Machine-learning estimates, not calculations

TiO2 (space group P42/mnm), -5 state of vacancy-mediated Y_Ti (V_Ti partner), rutile | ML-estimated HSE06 | diffusion barrier: 1.96 eV